Estimates, from a fitted model

Columns: ML-estimated refractive index; ML-estimated mean atomic volume [Å³]; ML-estimated melting point [kelvin]
Li2H2TeO5 is 1.66 9.88 890
Ca3Ga2Ge3S0.1O11.9 is 1.83 11.61 1800
NiIF is 2.12 20.1 1100
K2Mg2Cr3S12 (potassium magnesium chromium sulfide) is 2.42 23.5 980
RbCr2RhF10 (rubidium chromium rhodium fluoride) is 1.63 13.51 1100
SiAg2F6 is 1.47 13.14 700
KInFeF6 (potassium indium iron fluoride) is 1.42 15.22 1100
Fe0.6Mg2.4B2O6 is 1.69 9.38 1500
TlAlS2 is 2.51 24.1 1100
Pt2HfCs2Cl2F8 is 1.64 20.1 900
Mg0.88Zn0.12Cr2O4 (magnesium zinc chromium oxide) is 2.07 10.31 2500
CdCl11Cs2Ga2Tl is 1.68 30.8 660
Br2Ca4Ge6O21Sr6 is 1.74 15.96 1800
Ca2NdN1.97Br0.03F is 2.36 16.62 1700
ReCr6Sr3Na5O18 is 2.14 11.79 1600
KHSeO4 is 1.52 14.88 630
N2H8SnI6 is 2.09 22.3 500
AlH3S3 is 1.83 18.22 470
LaAgO2 is 2.09 19.25 2000
K0.75Na0.25MnF3 is 1.43 14.38 1200
orthorhombic LaScS2.1Se0.9 (No. 62) is 2.78 23.7 1700
RbCoF4 (rubidium cobalt fluoride) is 1.53 15.02 970
SrBr2O6 is 1.69 16.37 780
W0.72Sn0.28Se2 (tungsten tin selenide) is 4.01 22.4 1300
Tl6S5PBr is 2.74 27.9 720
Ti2K9SN5 is 2.06 22.1 1100
Hg2Cd4Na6Te3S6 is 2.41 26.0 1000
Gd4Si3O12 is 1.84 12.41 2100
Rb3Mn2I7 (rubidium manganese iodide) is 1.88 41.9 770
NbSnNO2 is 2.99 14.34 1300
K2Zn(CO3)2 is 1.62 12.64 930
Ba13Dy7.2Tm0.8Ni4Pt4O37 is 2.14 14.63 2200